Estimated by a model fitted to DFT

estimated r2SCAN+rVV10 gives Li$_2$Se(111) with an IrGe(011) overlayer (remark: this method failed a lab check: work of separation) a work of separation of 0.86 J/m².